# Estimates from a network trained on simulations for real and hypothetical materials (not simulated directly)

With ML-r²SCAN, we obtain for AuAl2 on Si(111), with segregated La an interface energy E$_{int}$ of 0.5 J/m².

With ML-r²SCAN, we obtain for Hf$_3$Ge$_2$/In$_2$AsP(001) an interface energy E$_{int}$ of 0.1 J/m².